Q: What does an ML model of a dielectric-dependent hybrid with spin–orbit coupling give for Ba0.5Sr0.5Sn0.5Ti0.5O3/Ba0.5Pb0.5Sn0.25Ti0.75O3 (substrate: YScO3(001)) (remark: this method failed a lab check)?
A: The hole barrier from the first layer into the second is -0.96 eV.

Task: estimate the ML model of a dielectric-dependent hybrid with spin–orbit coupling result for La0.5Bi0.5Al0.75Sc0.25O3/NaSbO3 (substrate: BaZrO3(001)) (remark: this method failed a lab check).
Answer: hole barrier from the first layer into the second 0.53 eV

Task: estimate the ML model of a dielectric-dependent hybrid with spin–orbit coupling result for AgTaO3/Pb0.5Sr0.5SnO3 (substrate: PrScO3(001)) (remark: this method failed a lab check).
Answer: hole barrier from the first layer into the second 0.06 eV

Task: estimate the ML model of a dielectric-dependent hybrid with spin–orbit coupling result for β-Al0.75In0.5Ga0.75O3/β-Ga2O3 (substrate: β-AlIn0.25Ga0.75O3(−201)) (remark: this method failed a lab check).
Answer: hole barrier from the first layer into the second 0.32 eV

Q: What does an ML model of a dielectric-dependent hybrid with spin–orbit coupling give for Bi0.5La0.5InO3/Ag0.5K0.5NbO3 (substrate: LaGa0.5Sc0.5O3(001)) (remark: this method failed a lab check)?
A: The hole barrier from the first layer into the second is 0.34 eV.

Q: What does an ML model of a dielectric-dependent hybrid with spin–orbit coupling give for β-Ga2O3/β-AlGaO3 (substrate: β-Al0.25In0.25Ga1.5O3(010)) (remark: this method failed a lab check)?
A: The hole barrier from the first layer into the second is 0.01 eV.

Task: estimate the ML model of a dielectric-dependent hybrid with spin–orbit coupling result for LaInO3/BaTi0.75Sn0.25O3 (substrate: Ba0.5Pb0.5SnO3(001)) (remark: this method failed a lab check).
Answer: hole barrier from the first layer into the second 0.00 eV

Q: What does an ML model of a dielectric-dependent hybrid with spin–orbit coupling give for β-Ga2O3/β-In0.5Al1.5O3 (substrate: β-AlGaO3(−201)) (remark: this method failed a lab check)?
A: The hole barrier from the first layer into the second is -0.01 eV.